Approximate values from a learned model for materials that may not exist.

At the ML-DFT (r2SCAN) level, C2La3In2 [C2/m] (remark: probably metallic, and in good metals electrons carry most of the heat) shows a lower limit of lattice thermal conductivity of 0.497 W/(m K).

According to ML-DFT (r2SCAN), Ni3Pd5Ru [P4/nmm] (remark: probably metallic, and in good metals electrons carry most of the heat) has a lower limit of lattice thermal conductivity of 1.04 W/(m K).

According to ML-r2SCAN+rVV10, C5H9CdClN2S3 [P-1] has a lower limit of lattice thermal conductivity of 0.680 W/(m K).

According to ML-DFT (r2SCAN), PdB [I41md] (remark: probably metallic, and in good metals electrons carry most of the heat) has a lower limit of lattice thermal conductivity of 1.30 W/(m K).

At the ML-r2SCAN+rVV10 level, K2(SSe4)F [C2] shows a lower limit of lattice thermal conductivity of 0.360 W/(m K).

According to ML-DFT (r2SCAN), Pd5Au7 [Imm2] (remark: probably metallic, and in good metals electrons carry most of the heat) has a lower limit of lattice thermal conductivity of 0.584 W/(m K).

According to ML-DFT (r2SCAN), Y2Ni2In [P4/mbm] (remark: probably metallic, and in good metals electrons carry most of the heat) has a lower limit of lattice thermal conductivity of 0.702 W/(m K).

At the ML-DFT (r2SCAN) level, Ca4Pd2Zn3 [C2/m] (remark: probably metallic, and in good metals electrons carry most of the heat) shows a lower limit of lattice thermal conductivity of 0.542 W/(m K).

According to ML-DFT (r2SCAN), Ti6V3CrS14 [P4/mmm] (remark: probably metallic, and in good metals electrons carry most of the heat) has a lower limit of lattice thermal conductivity of 1.16 W/(m K).

According to ML-DFT (r2SCAN), La2TiPd9 [P4/mmm] (remark: probably metallic, and in good metals electrons carry most of the heat) has a lower limit of lattice thermal conductivity of 0.753 W/(m K).

According to ML-DFT (r2SCAN), Mn3Sn2S2 [R-3m] (remark: probably metallic, and in good metals electrons carry most of the heat) has a lower limit of lattice thermal conductivity of 0.694 W/(m K).

According to ML-DFT (r2SCAN), Nd3Tm5S12 [P1] has a lower limit of lattice thermal conductivity of 0.680 W/(m K).

According to ML-DFT (r2SCAN), Sr3Nb2O5S2 [I4/mmm] (remark: probably metallic, and in good metals electrons carry most of the heat) has a lower limit of lattice thermal conductivity of 1.16 W/(m K).

At the ML-DFT (r2SCAN) level, YPdCuGa2 [I-4m2] (remark: probably metallic, and in good metals electrons carry most of the heat) shows a lower limit of lattice thermal conductivity of 0.679 W/(m K).

According to ML-DFT (r2SCAN), Y3RhGa2In3 [P4/mnc] (remark: probably metallic, and in good metals electrons carry most of the heat) has a lower limit of lattice thermal conductivity of 0.709 W/(m K).

According to ML-DFT (r2SCAN), Y3MgAl8Ru8 [Pmn21] (remark: probably metallic, and in good metals electrons carry most of the heat) has a lower limit of lattice thermal conductivity of 1.04 W/(m K).

At the ML-r2SCAN+rVV10 level, La5PbTe8 [I-4] (remark: probably metallic, and in good metals electrons carry most of the heat) shows a lower limit of lattice thermal conductivity of 0.392 W/(m K).

At the ML-DFT (r2SCAN) level, Ti3MnAl3Si2 [P-62m] (remark: probably metallic, and in good metals electrons carry most of the heat) shows a lower limit of lattice thermal conductivity of 1.56 W/(m K).

At the ML-DFT (r2SCAN) level, SrPd8Zn4 [I4/mmm] (remark: probably metallic, and in good metals electrons carry most of the heat) shows a lower limit of lattice thermal conductivity of 0.767 W/(m K).

At the ML-DFT (r2SCAN) level, Bi4Ga3Si [R3] (remark: probably metallic, and in good metals electrons carry most of the heat) shows a lower limit of lattice thermal conductivity of 0.346 W/(m K).

At the ML-DFT (r2SCAN) level, FePdSnAu [P4mm] (remark: probably metallic, and in good metals electrons carry most of the heat) shows a lower limit of lattice thermal conductivity of 0.572 W/(m K).

According to ML-DFT (r2SCAN), Pd3In [Pm-3m] (remark: probably metallic, and in good metals electrons carry most of the heat) has a lower limit of lattice thermal conductivity of 0.706 W/(m K).

According to ML-DFT (r2SCAN), Cs2BaOsO6 [Imm2] has a lower limit of lattice thermal conductivity of 0.530 W/(m K).

At the ML-DFT (r2SCAN) level, Sc8PdY2 [F-43m] (remark: probably metallic, and in good metals electrons carry most of the heat) shows a lower limit of lattice thermal conductivity of 0.644 W/(m K).